- orthorhombic IrRh₃N₄ (Pbca): ML-r2SCAN meta-GGA predicted band gap 0.00 eV
- tetragonal CaPt₂SnSb (P4/nmm): ML-r2SCAN meta-GGA predicted band gap 0.00 eV
- triclinic C₁₃H₁₁N₃O₂Os (001) (P1̄): ML-r2SCAN+rVV10 ionization potential 4.85 eV
- monoclinic Zn₂Sn₂AsP₃ (C2), Al replacing Zn: ML-r2SCAN with HSE06 band edges (remark: further charges may be stable) transition level above valence band (+1/0) 1.37 eV
- AlHSe (Pbca), (111) surface: ML-r2SCAN+rVV10 ionization potential 6.29 eV
- two-layer Ca₂N: ML-r2SCAN+rVV10 (remark: this method failed a lab check) work of separation 0.504 J/m²
- interface of In₀.₄₃₇₅Ga₀.₅₆₂₅As₀.₂₅P₀.₇₅ with AlAs₀.₅₆₂₅Sb₀.₄₃₇₅, pseudomorphic on GaAs₀.₅P₀.₅(110): ML-HSE06+SOC (remark: this method failed a lab check) hole barrier from the first layer into the second -0.49 eV
- triclinic Ir₇WN₁₆ (111̄) (P1): ML-r2SCAN meta-GGA work function 4.87 eV
- Zn3O(SO4)2 (P21/m), Br on O's site, in the growth that favours it most: ML-r2SCAN with HSE06 band edges (remark: further charges may be stable) formation energy with Fermi level in mid gap 1.97 eV
- TaRu(101) [P4/mmm] on top of CdZnTe₂(001) [P4̄m2] [zincblende (100)], coincidence cell 4: ML-r2SCAN+rVV10 with HSE06 band edges (remark: this method failed a lab check) electron barrier 0.77 eV
- rhombohedral Tl₃Co₄ (R3̄), (Co_Tl + Tl_Co) defect complex, charge: 0: ML-r2SCAN meta-GGA energy to exchange two nearby atoms 1.09 eV
- triclinic SbAlBr₆ (P1̄): ML-r2SCAN and r2SCAN+rVV10 static dielectric constant 8.9